Approximate values from a learned model for known or invented materials (not simulated directly)

Formula & Space group & System & Functional & Remark & Result \\
\hline
monoclinic Cr2SiOS4 & C2/m & - & ML-r2SCAN+rVV10 & - & heat of formation -1.20 eV per atom \\
monoclinic C8H2Br4S2 & C2/c & - & ML-r2SCAN+rVV10 & - & incompressibility 13.1 GPa \\
tetragonal BaZnSbH(102) slab & P4/nmm & - & ML-DFT-r2SCAN & - & surface energy per unit area 0.43 J m⁻² \\
tetragonal Hf14Ti5Mo21 & I4/mcm & - & ML-DFT-r2SCAN & - & heat of formation -0.10 eV per atom \\
orthorhombic V2Mo3Si3(001) slab & Ibam & - & ML-DFT-r2SCAN & - & work function 4.05 eV \\
melt-quenched amorphous Si–S (24 at.% Si and 76 at.% S) & - & - & ML-r2SCAN+D3 & a learned potential made the glass & formation energy -0.46 eV per atom \\
cubic Xe (111) covered by cubic NaCl (100) & - & - & ML-r2SCAN+rVV10 with HSE06 band edges & - & hole barrier from the film into the substrate 0.51 eV \\
interface of CaHfO3 with NaSbO3, (001) orientation, at the in-plane lattice constant of Sr0.5Ca0.5GeO3 & - & - & an ML model of a dielectric-dependent hybrid + spin-orbit coupling & this method failed a lab check & hole barrier from the first layer into the second layer 0.80 eV \\
SrCa9Ni3C15 & P-4m2 & (111) surface & ML-r2SCAN+rVV10 & - & surface energy per unit area 1.01 J m⁻² \\
cubic HfO2 (111) covered by cubic PbSe (110) & - & - & ML-r2SCAN+rVV10 with HSE06 band edges & - & hole barrier from the film into the substrate 2.90 eV \\
RuAl(110) on SnO2(110) (rutile structure) & - & - & ML-r2SCAN+rVV10 with HSE06 band edges & - & ΦBn -0.24 eV \\
interface of In0.4375Al0.375Ga0.1875As with InP, (001) orientation, at the in-plane lattice constant of GaAs & - & - & ML-HSE06 + spin-orbit coupling & this method failed a lab check & electron barrier from the first layer into the second layer -0.17 eV \\